The reference value for the ML-estimated polycrystalline bulk modulus of Pd0.87Ir0.13 is 193 gigapascals.
The reference value for the ML-estimated polycrystalline bulk modulus of Ta2SnC is 197 gigapascals.